{"compound": "junction between AlP and AlGaP (Al content 25%), coherently strained to (001)-oriented GaP", "method": "ML-HSE06 with spin–orbit coupling", "remark": "this method failed a lab check", "electron barrier from the first layer into the second [eV]": 0.48}
{"compound": "junction between AlAsSb (Sb content 81.25%) and Al0.5625Ga0.4375As0.125Sb0.875, coherently strained to (001)-oriented GaSb", "method": "ML-HSE06 with spin–orbit coupling", "remark": "this method failed a lab check", "electron barrier from the first layer into the second [eV]": 0.03}
{"compound": "junction between SiGe (Ge content 3.125%) and InAlP (In content 18.75%), coherently strained to (110)-oriented GaAs", "method": "ML-HSE06 with spin–orbit coupling", "remark": "this method failed a lab check", "electron barrier from the first layer into the second [eV]": 0.32}
{"compound": "junction between SiGe (Ge content 40.625%) and SiGe (Ge content 12.5%), coherently strained to (110)-oriented Si", "method": "ML-HSE06 with spin–orbit coupling", "remark": "this method failed a lab check", "electron barrier from the first layer into the second [eV]": -0.07}
{"compound": "junction between AlGaN (Al content 87.5%) and ZnO, coherently strained to (0001)-oriented GaN", "method": "ML-HSE06 with spin–orbit coupling", "remark": "this method failed a lab check", "electron barrier from the first layer into the second [eV]": -1.49}
{"compound": "AlAs/Si0.6875Ge0.3125 on GaSb(001)", "method": "ML-HSE06 with spin–orbit coupling", "remark": "this method failed a lab check", "electron barrier from the first layer into the second [eV]": -0.63}
{"compound": "GaAs/Si0.96875Sn0.03125 on Ge(001)", "method": "ML-HSE06 with spin–orbit coupling", "remark": "this method failed a lab check", "electron barrier from the first layer into the second [eV]": -0.62}
{"compound": "In0.1875Al0.6875Ga0.125N/Al0.625Ga0.375N on GaN(0001)", "method": "ML-HSE06 with spin–orbit coupling", "remark": "this method failed a lab check", "electron barrier from the first layer into the second [eV]": 0.53}
{"compound": "In0.375Ga0.625As0.875Sb0.125/In0.5Al0.25Ga0.25As on GaAs(001)", "method": "ML-HSE06 with spin–orbit coupling", "remark": "this method failed a lab check", "electron barrier from the first layer into the second [eV]": 0.18}
{"compound": "GaAs0.125Sb0.875/Zn0.375Cd0.1875Mg0.4375S0.375Se0.625 on InP(001)", "method": "ML-HSE06 with spin–orbit coupling", "remark": "this method failed a lab check", "electron barrier from the first layer into the second [eV]": -0.14}
{"compound": "junction between CdMgTe (Cd content 81.25%) and ZnCdTe (Zn content 37.5%), coherently strained to (110)-oriented InSb", "method": "ML-HSE06 with spin–orbit coupling", "remark": "this method failed a lab check", "electron barrier from the first layer into the second [eV]": -0.13}
{"compound": "junction between In0.1875Al0.6875Ga0.125N and InAlN (In content 12.5%), coherently strained to (0001)-oriented ZnO", "method": "ML-HSE06 with spin–orbit coupling", "remark": "this method failed a lab check", "electron barrier from the first layer into the second [eV]": 0.40}
{"compound": "In0.5625Al0.125Ga0.3125As/Cd0.25Mg0.75S0.4375Se0.5625 on GaAs(001)", "method": "ML-HSE06 with spin–orbit coupling", "remark": "this method failed a lab check", "electron barrier from the first layer into the second [eV]": 0.45}
{"compound": "junction between MgS0.4375Se0.375Te0.1875 and In0.25Al0.625Ga0.125As, coherently strained to (001)-oriented GaAs", "method": "ML-HSE06 with spin–orbit coupling", "remark": "this method failed a lab check", "electron barrier from the first layer into the second [eV]": -0.06}
{"compound": "junction between InAsP (P content 25%) and AlAsSb (Sb content 81.25%), coherently strained to (001)-oriented GaSb", "method": "ML-HSE06 with spin–orbit coupling", "remark": "this method failed a lab check", "electron barrier from the first layer into the second [eV]": 1.19}
{"compound": "GaSb/CdS0.625Te0.375 on InAs(001)", "method": "ML-HSE06 with spin–orbit coupling", "remark": "this method failed a lab check", "electron barrier from the first layer into the second [eV]": -0.49}
{"compound": "In0.6875Ga0.3125As0.625Sb0.375/InAs0.9375P0.0625 on GaSb(001)", "method": "ML-HSE06 with spin–orbit coupling", "remark": "this method failed a lab check", "electron barrier from the first layer into the second [eV]": -0.17}
{"compound": "junction between InAlAs (In content 18.75%) and InAlP (In content 37.5%), coherently strained to (001)-oriented GaAs", "method": "ML-HSE06 with spin–orbit coupling", "remark": "this method failed a lab check", "electron barrier from the first layer into the second [eV]": -0.14}
{"compound": "junction between InGaAs (In content 43.75%) and InAlAs (In content 31.25%), coherently strained to (001)-oriented InP", "method": "ML-HSE06 with spin–orbit coupling", "remark": "this method failed a lab check", "electron barrier from the first layer into the second [eV]": 0.77}
{"compound": "In0.5625Al0.4375As0.9375P0.0625/CdS on InP(001)", "method": "ML-HSE06 with spin–orbit coupling", "remark": "this method failed a lab check", "electron barrier from the first layer into the second [eV]": -0.44}
{"compound": "junction between AlGaSb (Al content 25%) and Cd0.4375Mg0.5625Se0.75Te0.25, coherently strained to (110)-oriented CdS0.1875Se0.8125", "method": "ML-HSE06 with spin–orbit coupling", "remark": "this method failed a lab check", "electron barrier from the first layer into the second [eV]": -0.36}
{"compound": "junction between InGaP (In content 81.25%) and In0.75Ga0.25As0.625P0.375, coherently strained to (001)-oriented In0.3125Ga0.6875As", "method": "ML-HSE06 with spin–orbit coupling", "remark": "this method failed a lab check", "electron barrier from the first layer into the second [eV]": -0.29}
{"compound": "junction between Si0.6875Ge0.28125Sn0.03125 and SiGe (Ge content 12.5%), coherently strained to (110)-oriented Si0.875Sn0.125", "method": "ML-HSE06 with spin–orbit coupling", "remark": "this method failed a lab check", "electron barrier from the first layer into the second [eV]": -0.14}
{"compound": "junction between SiGe (Ge content 15.625%) and AlAsSb (Sb content 50%), coherently strained to (001)-oriented InAs", "method": "ML-HSE06 with spin–orbit coupling", "remark": "this method failed a lab check", "electron barrier from the first layer into the second [eV]": 0.97}
{"compound": "junction between AlGaN (Al content 68.75%) and InGaN (In content 12.5%), coherently strained to (10−10)-oriented GaN", "method": "ML-HSE06 with spin–orbit coupling", "remark": "this method failed a lab check", "electron barrier from the first layer into the second [eV]": -1.01}
{"compound": "Al0.25Ga0.75As0.6875Sb0.3125/AlAs on InP(110)", "method": "ML-HSE06 with spin–orbit coupling", "remark": "this method failed a lab check", "electron barrier from the first layer into the second [eV]": 0.22}
{"compound": "junction between In0.8125Al0.125Ga0.0625As and InAs, coherently strained to (001)-oriented GaSb", "method": "ML-HSE06 with spin–orbit coupling", "remark": "this method failed a lab check", "electron barrier from the first layer into the second [eV]": -0.15}
{"compound": "junction between HgZnTe (Hg content 31.25%) and AlGaSb (Al content 50%), coherently strained to (001)-oriented InAs", "method": "ML-HSE06 with spin–orbit coupling", "remark": "this method failed a lab check", "electron barrier from the first layer into the second [eV]": 0.35}
{"compound": "Hg0.1875Zn0.8125Se/AlAs0.5625P0.4375 on Ge(110)", "method": "ML-HSE06 with spin–orbit coupling", "remark": "this method failed a lab check", "electron barrier from the first layer into the second [eV]": 0.40}
{"compound": "junction between GaAs and AlGaAs (Al content 75%), coherently strained to (001)-oriented AlAs0.8125Sb0.1875", "method": "ML-HSE06 with spin–orbit coupling", "remark": "this method failed a lab check", "electron barrier from the first layer into the second [eV]": 0.35}
{"compound": "junction between SiGe (Ge content 90.625%) and SiGe (Ge content 37.5%), coherently strained to (001)-oriented GaAs", "method": "ML-HSE06 with spin–orbit coupling", "remark": "this method failed a lab check", "electron barrier from the first layer into the second [eV]": -0.41}
{"compound": "junction between ZnCdSe (Zn content 25%) and In0.25Ga0.75As0.8125Sb0.1875, coherently strained to (001)-oriented Hg0.125Mg0.875Se", "method": "ML-HSE06 with spin–orbit coupling", "remark": "this method failed a lab check", "electron barrier from the first layer into the second [eV]": 0.01}